* Cs₆CeSn₂Te₉ (P1): ML-r²SCAN and r²SCAN+rVV10 static dielectric constant 9.5
* CdInAsTe (R3m), point defect V_As: ML-HSE06 (remark: further charges may be stable) (+/0) defect level above the top of the valence band 0.59 eV
* KMn₂Se₃ (Pccm), point defect P_Se, defect formation energy minimized over growth conditions: ML-r²SCAN with HSE06 band edges (remark: further charges may be stable) midgap formation energy 1.10 eV
* amorphous silicon magnesium tantalum oxynitride (Mg/(Si+Mg+Ta) = 0.11, Ta/(Si+Mg+Ta) = 0.07, N/(N+O) = 0.21): ML-r2SCAN (remark: a learned potential made the glass) per-atom formation energy -2.45 eV per atom